Values estimated by a neural network for real and hypothetical materials (not first-principles results)

Compound & Symmetry & Functional & v$_F$,rms [×10⁵ m/s] \\
\hline
Ga$_8$Ni$_3$Pd$_2$Ru & P4mm, no. 99 & ML-DFT-r2SCAN & 5.64 \\
CuAu$_6$In$_2$ & C2/m, no. 12 & ML-DFT-r2SCAN & 11.7 \\
SrHf2Zr14TiZn4 & Amm2 & ML-DFT-r2SCAN & 1.99 \\
SrAgSb2 & C2/m & ML-r²SCAN+rVV10 & 5.23 \\
Sr$_5$FeAg$_6$ & Immm, no. 71 & ML-DFT-r2SCAN & 4.19 \\
Y$_2$PtZn & P2$_1$/m, no. 11 & ML-DFT-r2SCAN & 3.76 \\
Sc$_3$Mg$_2$Pd$_3$ & P4/mmm, no. 123 & ML-DFT-r2SCAN & 4.60 \\
Ta6NiAl2 & P-62m & ML-DFT-r2SCAN & 3.68 \\
LaY$_2$Ga$_4$ & Immm, no. 71 & ML-DFT-r2SCAN & 3.73 \\
Sc$_3$LaIr & C2/m, no. 12 & ML-DFT-r2SCAN & 1.96 \\
Y2Sc3TaZnN4 & Amm2 & ML-DFT-r2SCAN & 3.43 \\
Rh$_4$BiSe & Imma, no. 74 & ML-DFT-r2SCAN & 3.04 \\
WMo$_2$Pt$_9$ & Cm, no. 8 & ML-DFT-r2SCAN & 2.79 \\
Fe$_3$Ni$_3$N & Fd-3m, no. 227 & ML-DFT-r2SCAN & 1.77 \\
Pt$_3$In$_2$Sn$_2$ & C2/m, no. 12 & ML-DFT-r2SCAN & 8.2 \\
YRhGe$_3$ & I4mm, no. 107 & ML-DFT-r2SCAN & 6.63 \\
Ti$_7$AlGa$_4$Rh$_8$ & Pmmm, no. 47 & ML-DFT-r2SCAN & 2.89 \\
BaMg$_2$Ni$_2$Si & P4/mmm, no. 123 & ML-DFT-r2SCAN & 4.57 \\
AlNi5Pt6Rh & I4mm & ML-DFT-r2SCAN & 3.64 \\
Sc$_3$Ru$_4$Sn & R-3m, no. 166 & ML-DFT-r2SCAN & 3.72 \\
TiPt$_6$Sn & I4/mmm, no. 139 & ML-DFT-r2SCAN & 4.02 \\
Y2CuIn3 & P3m1 & ML-DFT-r2SCAN & 5.16 \\
Sr$_3$AuIn$_3$Si$_2$ & P-62m, no. 189 & ML-DFT-r2SCAN & 5.91 \\
Hf$_6$In$_8$Ga$_4$Pd$_3$Au$_9$ & P-4m2, no. 115 & ML-DFT-r2SCAN & 5.73 \\